* CsSnVO₄ (Pca2₁): ML-r²SCAN hole effective mass m_p* 3.6 m_0
* BiSbO₃ (Pna2₁): ML-r²SCAN hole effective mass m_p* 2.40 m_0
* SrMg14CoO16 (Pc): ML-r2SCAN+U hole effective mass m_p* 13.6 m_0
* MgMnF₄ (C2/c): ML-r2SCAN+rVV10 hole effective mass m_p* 15.2 m_0
* KGaTe₃ (P1): ML-r2SCAN+rVV10 hole effective mass m_p* 1.01 m_0
* Cd2PCs (R3m): ML-r²SCAN hole effective mass m_p* 0.54 m_0
* MnAlCrF₁₀ (P1): ML-r²SCAN hole effective mass m_p* 14.3 m_0
* C22H10Cl6 (P-1): ML-r2SCAN+rVV10 hole effective mass m_p* 4.8 m_0
* Chevrel-phase ThMo₆S₈: ML-r²SCAN hole effective mass m_p* 1.56 m_0
* Rb5CoO2Se (P4/mmm): ML-r2SCAN+rVV10 hole effective mass m_p* 21.5 m_0
* olivine lithium nickel phosphate: ML-r2SCAN+rVV10 hole effective mass m_p* 4.4 m_0
* K₂TlScBr₆ (R3̄): ML-r2SCAN+rVV10 hole effective mass m_p* 1.37 m_0
* NaTlFe₂Br₈ (C2/m): ML-r2SCAN+U+rVV10 hole effective mass m_p* 3.6 m_0
* FeBiS₃ (C2/m): ML-r2SCAN+rVV10 hole effective mass m_p* 1.13 m_0
* SrAcScO4 (I4mm): ML-r2SCAN+U hole effective mass m_p* 2.16 m_0
* HfAsN3 (C2/m): ML-r²SCAN hole effective mass m_p* 1.14 m_0